These calculated values have been blurred a little, so none is exact

Task: estimate the approximate HSE06 result for the La_Hf-Y_Hf associate in m-HfO2.
Answer: complex binding energy (La_Hf[-] + Y_Hf[-] ⇌ (La_Hf-Y_Hf)[2-], > 0 is attractive) -0.14 eV

Q: What does approximate HSE06 give for the As_B-Si_B associate in c-BAs?
A: The complex binding energy (As_B[2+] + Si_B[+] ⇌ (As_B-Si_B)[3+], > 0 is attractive) is -0.64 eV.

Q: What does approximate HSE06 give for Ca on Zr's site next to Hf on Zr's site in monoclinic ZrO2 (P21/c) (remark: the host may rearrange around Ca_Zr–Hf_Zr(0))?
A: The ε(0/2-) − Ev is 1.63 eV.

Q: What does approximate HSE06 give for the Al_Si-Al_Si associate in 4H-SiC (P63mc, hexagonal)?
A: The complex binding energy (Fermi level at the conduction band minimum, > 0 is attractive) is -0.48 eV.